Surrogate-model predictions

rhombohedral Ni₃Se₂(101̄1) on a cubic LuMg(100) substrate
functional: ML-r²SCAN+rVV10
ideal work of separation: 2.89 J m⁻²